Surrogate-model predictions

ML-r2SCAN+U and HSE06 run on lanthanum osmium fluoride (La3OsF7) [P2_12_12_1, No. 19] finished: electronic permittivity = 3.56
ML-DFT-r2SCAN run on C17H14ClNO [P21] finished: electronic permittivity = 2.99
ML-r2SCAN+U and HSE06 run on NdTmO2Te [Ibca, No. 73] finished: electronic permittivity = 5.63
ML-DFT-r2SCAN run on HfGeO4 [Cmmm] finished: electronic permittivity by r2SCAN = 4.32
ML-DFT-HSE06 run on LaBi3O4Cl4 [Amm2, No. 38] finished: electronic permittivity = 4.92
ML-DFT-HSE06 run on rubidium silver niobium sulfide (Rb2AgNbS4) [Fddd, No. 70] finished: electronic permittivity = 3.86
ML-DFT-HSE06 run on ZnB2Se4 [Pc, No. 7] finished: electronic permittivity = 6.53
ML-DFT-r2SCAN run on bismuth indium fluoride (BiInF6) [R-3, No. 148] finished: electronic permittivity = 2.51
ML-r2SCAN and r2SCAN+rVV10 run on Rb4SiS4 [P42/nmc] finished: electronic permittivity = 3.20
ML-DFT-HSE06 run on NaBiO2 [C2/c] finished: electronic permittivity = 4.50
ML-DFT-HSE06 run on KSbF6 [R-3, No. 148] finished: electronic permittivity = 1.94
ML-DFT-r2SCAN run on barium strontium oxide (Ba2SrO3) [C2/c, No. 15] finished: electronic permittivity = 3.82
ML-DFT-HSE06 run on cesium telluride (Cs2Te) [P6_3/mmc, No. 194] finished: electronic permittivity = 4.25
ML-DFT-HSE06 run on SiH18C7N [Cmc21] finished: electronic permittivity = 2.39
ML-DFT-r2SCAN run on ordered BaHf0.5Ti0.5Ag2S4 [C2, No. 5] finished: electronic permittivity = 6.68
ML-DFT-HSE06 run on magnesium vanadium oxide (Mg9V7O16) [C2/m, No. 12] finished: electronic permittivity = 3.90
ML-r2SCAN and r2SCAN+rVV10 run on CdV2O2F8 [C2/m, No. 12] finished: electronic permittivity = 2.52
ML-DFT-r2SCAN run on Ti3Zn4Cu2O12 [Cm] finished: electronic permittivity = 5.32
ML-DFT-r2SCAN run on LaNbO3(TeO3) [R-3, No. 148] finished: electronic permittivity by r2SCAN = 4.65
ML-DFT-r2SCAN run on yttrium titanium tantalum oxide (YTiTaO6) [Pna2_1, No. 33] finished: electronic permittivity = 5.11
ML-DFT-HSE06 run on Y2O2S [P63/mmc] finished: electronic permittivity = 4.48
ML-DFT-HSE06 run on ZnLaPS [R3m] finished: electronic permittivity = 7.71
ML-r2SCAN and r2SCAN+rVV10 run on potassium telluride (K2Te) [P6_3/mmc, No. 194] finished: electronic permittivity = 3.89
ML-DFT-HSE06 run on Ca3PoO6 [R-3] finished: electronic permittivity = 3.41